# Output of a DFT surrogate for possibly hypothetical materials (not calculations)

Mg10ZnFe7Pt2 (R-3m) by ML-DFT (r2SCAN) → spontaneous magnetization 0.500 T
In2SiSe (I-42d) by ML-HSE06+D3 → atomic volume 27.0 Å^3/atom